Estimated by a model fitted to DFT

Fd-3m Fe3O4(100) on F-43m BeTe(100) by ML-predicted r2SCAN+rVV10 (remark: this method failed a lab check: work of separation) => interfacial work of separation 1.5 J/m2
La(111)/CaMoO4(001) interface by ML-predicted r2SCAN+rVV10 (remark: this method failed a lab check: a work of adhesion's change between two substrates) => interfacial work of separation 1.9 J/m2
tetragonal CuGaTe2(110) covered by bcc Nb(110) by ML-predicted r2SCAN+rVV10 (remark: this method failed a lab check: work of separation) => interfacial work of separation 2.3 J/m2
tetragonal LaOCl(001) covered by tetragonal V3B2(100) by ML-predicted r2SCAN+rVV10 (remark: this method failed a lab check: work of separation) => interfacial work of separation 1 J/m2
L12 NbIr3(110) covered by tetragonal NbTe4(100) by ML-predicted r2SCAN+rVV10 => interfacial work of separation 2.3 J/m2
cubic Cu3NbSe4(110) covered by orthorhombic Sc2Te3(001) by ML-predicted r2SCAN+rVV10 => interfacial work of separation 0.8 J/m2
cubic LaP(100) covered by cubic PbTiO3(100) by ML-predicted r2SCAN+rVV10 => interfacial work of separation 1.1 J/m2
rhombohedral MgTiO3(10-14) covered by c-BN(110) by ML-predicted r2SCAN+rVV10 => interfacial work of separation 1.9 J/m2
hexagonal BaNiO3(10-10) covered by orthorhombic MgTi2O5(001) by ML-predicted r2SCAN+rVV10 => interfacial work of separation 0.9 J/m2
fcc Al(111) covered by orthorhombic ScGe2(001) by ML-predicted r2SCAN+rVV10 => interfacial work of separation 1.9 J/m2
fcc Ac(111) covered by hexagonal NbAu2(11-20) by ML-predicted r2SCAN+rVV10 => interfacial work of separation 2.9 J/m2
I4/mcm W5Si3(100) on Cmcm ScSi(010) by ML-predicted r2SCAN+rVV10 => interfacial work of separation 2.3 J/m2
orthorhombic Ag2SO4(011) covered by L12 HfIr3(100) by ML-predicted r2SCAN+rVV10 (remark: this method failed a lab check: work of separation) => interfacial work of separation 2.3 J/m2
hexagonal CuAlO2(10-10) covered by body-centered tetragonal In(101) by ML-predicted r2SCAN+rVV10 (remark: this method failed a lab check: work of separation) => interfacial work of separation 0.6 J/m2
tetragonal PbF4(001) covered by rhombohedral RbSmS2(0001) by ML-predicted r2SCAN+rVV10 => interfacial work of separation 0.9 J/m2
rutile IrO2(110) covered by δ-NbN(100) by ML-predicted r2SCAN+rVV10 => interfacial work of separation 3.5 J/m2
CrB-type TaB(001) covered by tetragonal Nb5Te4(100) by ML-predicted r2SCAN+rVV10 => interfacial work of separation 1.5 J/m2
monoclinic HfS3(001) covered by fcc Ni(100) by ML-predicted r2SCAN+rVV10 (remark: this method failed a lab check: work of separation) => interfacial work of separation 2.3 J/m2
rutile RuO2(101) covered by D022 NbGa3(101) by ML-predicted r2SCAN+rVV10 => interfacial work of separation 2.8 J/m2
C49 ZrSi2(010) covered by bcc Li(100) by ML-predicted r2SCAN+rVV10 => interfacial work of separation 2.5 J/m2
F-43m SiC(111)A on P21/m V2O5(001) by ML-predicted r2SCAN+rVV10 => interfacial work of separation 2.1 J/m2
P-3m1 PdTe2(0001) on Fm-3m Tl2PtCl6(111) by ML-predicted r2SCAN+rVV10 (remark: this method failed a lab check: work of separation) => interfacial work of separation 0.4 J/m2
monoclinic XeF3(10-1) covered by hexagonal LaGa2(0001) by ML-predicted r2SCAN+rVV10 (remark: this method failed a lab check: work of separation) => interfacial work of separation 10.4 J/m2
TiSi2-type RuAl2(001) covered by cubic Fe(110) by ML-predicted r2SCAN+rVV10 (remark: this method failed a lab check: work of separation) => interfacial work of separation 4.2 J/m2